1. monoclinic Cr₂Te₄O₁₁ (#4): ML-r²SCAN+U and HSE06 optical dielectric constant 4.2
2. monoclinic Rb₇Y₇Tl₄HgBr₃₄ (#14): ML-DFT (r2SCAN) clamped-ion permittivity ε∞ computed with the r2SCAN functional 3.2
3. rhombohedral CoSiF₆ (cobalt hexafluorosilicate) (#148): ML-r²SCAN+U and HSE06 optical dielectric constant 2.1
4. ZnGeTe2 (P-4m2): ML-r²SCAN+rVV10 and PBEsol+U optical dielectric constant 18
5. trigonal Cu₃GaTi₂O₆ (#164): ML-DFT (r2SCAN) clamped-ion permittivity ε∞ computed with the r2SCAN functional 7.5
6. Sr2Mg3Sn7Te3O28 (P1): ML-hybrid DFT (HSE06) optical dielectric constant 3.5
7. rhombohedral Cs₁₂ZnCd₂P₆ (#155): ML-r²SCAN and r²SCAN+rVV10 optical dielectric constant 5.3
8. orthorhombic CsNdCdTe₃ (#63): ML-DFT (r2SCAN) optical dielectric constant 6.1
9. CuMg2BS4 (I-4): ML-hybrid DFT (HSE06) optical dielectric constant 5.0
10. triclinic Nb₄VO₁₂ (#1): ML-r²SCAN+U and HSE06 optical dielectric constant 4.9
11. tetragonal Sr₄Sb₂O (#107): ML-hybrid DFT (HSE06) optical dielectric constant 7.0
12. monoclinic Cs₂Mn₂PoAu₃O₁₄ (#12): ML-DFT (r2SCAN) clamped-ion permittivity ε∞ computed with the r2SCAN functional 5.5
13. tetragonal Mg₃Bi₂ (magnesium bismuthide) (#84): ML-hybrid DFT (HSE06) optical dielectric constant 12
14. orthorhombic La₂S₃ (lanthanum sulfide) (#60): ML-DFT (r2SCAN) optical dielectric constant 6.7
15. SrPbGeO5 (P21/c): ML-DFT (r2SCAN) optical dielectric constant 4.0
16. RbFe2Se3 (Cmcm): ML-r²SCAN+rVV10 and HSE06 optical dielectric constant 6.1
17. triclinic Y₆CoCl₁₀ (#2): ML-r²SCAN+rVV10 and HSE06 optical dielectric constant 5.0
18. triclinic Mg₄Be₃Cd₂Te₉ (#2): ML-hybrid DFT (HSE06) optical dielectric constant 6.0
19. CuBTe2 (I-42d): ML-r²SCANh optical dielectric constant 10
20. triclinic CsLa₂CuTeO₇ (#1): ML-hybrid DFT (HSE06) optical dielectric constant 3.7
21. NaSrCdInSe4 (I-4): ML-DFT (r2SCAN) clamped-ion permittivity ε∞ computed with the r2SCAN functional 5.6
22. Li2Ta4O11 (R-3c): ML-DFT (r2SCAN) optical dielectric constant 4.8
23. CsRb2PSe4 (I-42m): ML-DFT (r2SCAN) clamped-ion permittivity ε∞ computed with the r2SCAN functional 3.8
24. Y4GaSbS9 (Aea2): ML-DFT (r2SCAN) clamped-ion permittivity ε∞ computed with the r2SCAN functional 6.9